Rough figures, taken from calculations and perturbed at random.

Evaluating the binding energy Eb for EF at the CBM (positive = bound) for Zn incorporated on the Al sublattice next to Hf incorporated on the Al sublattice in α-Al2O3 (remark: Hf_Al–Zn_Al(-2) is lower with its parts further apart; some electrons of Hf_Al(-2) may be the host's own) with approximate HSE gives 0.3 eV.
In the case of Ga on Si's site next to Pt on Si's site in diamond cubic Si (Fd-3m), the binding energy Eb for EF at midgap (positive = bound) from approximate HSE is 0.51 eV.
The approximate HSE number for the binding energy Eb for EF at midgap (positive = bound) of a Zn-on-Ga antisite defect next to Al incorporated on the Ga sublattice in indium gallium zinc oxide InGaZnO4 (P2/m, ordered alloy) is about 0.44 eV.
For Hf on Al's site next to a vacancy of Al in wurtzite AlN (P63mc) (remark: v_Al can rearrange into a lower defect), the approximate r²SCAN binding energy Eb for (Hf_Al-V_Al)⁺¹ from Hf_Al⁺¹ + V_Al⁰ (positive = bound) is about 0.32 eV.
The approximate HSE data give the binding energy Eb for EF at the VBM (positive = bound) for In incorporated on the Ga sublattice next to Be incorporated on the Ga sublattice in gallium arsenide GaAs as about -0.13 eV.
The binding energy Eb for (Be_Ga-Li_i)⁺¹ from Be_Ga⁰ + Li_i⁺¹ (positive = bound) that approximate r²SCAN assigns to Be on Ga's site next to interstitial Li in beta-Ga2O3 (C2/m) is about 0.3 eV.
Note on Hf incorporated on the Al sublattice next to C incorporated on the O sublattice in sapphire (Al2O3): binding energy Eb for (C_O-Hf_Al)⁺¹ from C_O⁰ + Hf_Al⁺¹ (positive = bound) with approximate PBE0 is about 0.4 eV.
The short answer is that the approximate r²SCAN binding energy Eb for (Nb_Zr-Si_Zr)⁺¹ from Nb_Zr⁺¹ + Si_Zr⁰ (positive = bound) for Si incorporated on the Zr sublattice next to Nb incorporated on the Zr sublattice in monoclinic ZrO2 is about 0.02 eV.
System: Mg incorporated on the In sublattice next to Al incorporated on the In sublattice in cubic In2O3 (remark: the host may rearrange around Al_In–Mg_In(+2); the host may rearrange around Mg_In(+1)); functional: approximate PBE0; binding energy Eb for (Al_In-Mg_In)⁺² from Al_In⁺¹ + Mg_In⁺¹ (positive = bound): about 0.2 eV.
Note that the approximate r²SCAN binding energy Eb for (Ta_Hf-N_i)⁺³ from Ta_Hf⁺¹ + N_i⁺² (positive = bound) for N in an interstitial position next to Ta incorporated on the Hf sublattice in monoclinic HfO2 (P2_1/c) (remark: Ta_Hf–N_i can rearrange into a lower defect; N_i can rearrange into a lower defect) is about -0.45 eV.
